non-crystalline 56SiO2–28GeO2–16SnO2 (mol%) | ML-r2SCAN+rVV10 (remark: a learned potential made the glass) | Young's modulus of elasticity 61 GPa
non-crystalline 28.6Ga2O3–41.3TiO2–15.1Ta2O5–15.1Al2O3 (mol%) | ML-r2SCAN+rVV10 (remark: a learned potential made the glass) | Young's modulus of elasticity 111 GPa
amorphous Al64Ni36 oxide | ML-r2SCAN+rVV10 (remark: a learned potential made the glass) | Young's modulus of elasticity 142 GPa
amorphous B70Si30 at 2.627 g/cm³ | ML-r2SCAN+rVV10 (remark: a learned potential made the glass) | Young's modulus of elasticity 246 GPa
non-crystalline Al0.82La0.13Hf0.05O1.246N0.186 | ML-r2SCAN+rVV10 (remark: a learned potential made the glass) | Young's modulus of elasticity 142 GPa
non-crystalline 52TeO2–34TiO2–14BaO (mol%) | ML-r2SCAN+rVV10 (remark: a learned potential made the glass) | Young's modulus of elasticity 52.7 GPa
non-crystalline Ge3Se80Sb17 | ML-r2SCAN+rVV10 (remark: a learned potential made the glass) | Young's modulus of elasticity 15.3 GPa
a-Co77B16Mo7 | ML-DFT (r2SCAN) (remark: a learned potential made the glass; the modulus is about 15% above a fully relaxed glass's) | Young's modulus of elasticity 175 GPa
non-crystalline 67.1SiO2–15.6B2O3–17.3CaO (mol%) | ML-r2SCAN+rVV10 (remark: a learned potential made the glass) | Young's modulus of elasticity 54 GPa
non-crystalline 59.2HfO2–26.1Ta2O5–14.8Sc2O3 (mol%) | ML-r2SCAN+rVV10 (remark: a learned potential made the glass) | Young's modulus of elasticity 125 GPa
non-crystalline 56SiO2–29.7TiO2–14.3B2O3 (mol%) | ML-r2SCAN+rVV10 (remark: a learned potential made the glass) | Young's modulus of elasticity 54 GPa
a-Co66Ni22Zr12 | ML-DFT (r2SCAN) (remark: a learned potential made the glass; the modulus is about 15% above a fully relaxed glass's) | Young's modulus of elasticity 142 GPa
a-W81B19 | ML-DFT (r2SCAN) (remark: a learned potential made the glass; the modulus is about 15% above a fully relaxed glass's) | Young's modulus of elasticity 256 GPa
amorphous Sb30Ge18Se52 | ML-r2SCAN+rVV10 (remark: a learned potential made the glass) | Young's modulus of elasticity 22.0 GPa
amorphous Si69Ba22Au9 oxynitride with 16% N | ML-r2SCAN+rVV10 (remark: a learned potential made the glass) | Young's modulus of elasticity 68 GPa
non-crystalline Si0.35Al0.26K0.23Ba0.16O1.027N0.225 | ML-r2SCAN+rVV10 (remark: a learned potential made the glass) | Young's modulus of elasticity 64 GPa